# A fitted model's guesses

compound  symmetry  case  theory  remark  (+1/0) level relative to the valence band maximum [eV]
MgTiN2  R-3m  Ti on Mg's site  ML-HSE  further charges may be stable  1.38
InAl2As3  Cc  native Al interstitial  ML-r2SCAN with HSE06 band edges  further charges may be stable  1.98
RuP3  P-1  S incorporated on the P sublattice  ML-r2SCAN with HSE06 band edges  further charges may be stable  1.82
AlV3O9  C2/c  Si incorporated on the Al sublattice  ML-HSE  further charges may be stable  3.04
C12H12CoO6  P21/c  Co-on-C antisite  ML-r2SCAN with HSE06 band edges  further charges may be stable  0.98
AgCd2GaS4  I-42m  Sr incorporated on the Ag sublattice  ML-r2SCAN with HSE06 band edges  further charges may be stable  2.08
Ba4LaY3Ag4Se12  P1  Pm incorporated on the Ag sublattice  ML-r2SCAN+rVV10 with HSE06 band edges  further charges may be stable; 4f levels left out  1.93
Mg3Te6As7Rh3  Pmc21  Mg-on-Rh antisite  ML-r2SCAN with HSE06 band edges  further charges may be stable  0.28
Mg4HfTi5O16  Cm  Ti-on-Hf antisite  ML-HSE  further charges may be stable  0.83
alpha-Al4SiC4  -  Ni incorporated on the Al sublattice  ML-r2SCAN with HSE06 band edges  further charges may be stable  0.45
ZnMnMo4O8  F-43m  In incorporated on the Zn sublattice  ML-HSE  further charges may be stable  2.44
Hf3ZrS8  R-3m  F incorporated on the S sublattice  ML-r2SCAN+rVV10 with HSE06 band edges  further charges may be stable  1.65
Ni3Bi2RhO6F3  P21  interstitial F  ML-HSE  further charges may be stable  0.22
BaSi2O5  C2/c  P on O's site  ML-r2SCAN with HSE06 band edges  further charges may be stable  2.83
ZnCoSe2  P-4m2  Se-on-Zn antisite  ML-r2SCAN+rVV10 with HSE06 band edges  further charges may be stable  0.51
InAl7N8  Cm  native Al interstitial  ML-HSE  further charges may be stable  4.13
Cd7BeS8  F-43m  S on Be's site  ML-DD-RSH-CAM  further charges may be stable  1.10
Cd4Se3S  Pmn21  Np incorporated on the Cd sublattice  ML-r2SCAN+rVV10 with HSE06 band edges  further charges may be stable  1.39
InAl3Sb4  P-43m  Sb-on-In antisite  ML-r2SCAN+rVV10 with HSE06 band edges  further charges may be stable  0.89
Mg2GeSiP4  I-4  vacancy on the P sublattice  ML-r2SCAN with HSE06 band edges  further charges may be stable  1.01
Sc2Se3 (scandium(III) selenide)  C2/m  F incorporated on the Se sublattice  ML-HSE  further charges may be stable  1.40
PtS2 (platinum disulfide)  R-3m  Br incorporated on the S sublattice  ML-r2SCAN+rVV10 with HSE06 band edges  further charges may be stable  1.30
NaTmS2  R-3m  vacancy on the S sublattice  ML-r2SCAN+rVV10 with HSE06 band edges  further charges may be stable; 4f levels left out  2.77
YMg2Si4Ag3O13  Cc  native O interstitial  ML-r2SCAN with HSE06 band edges  further charges may be stable  0.73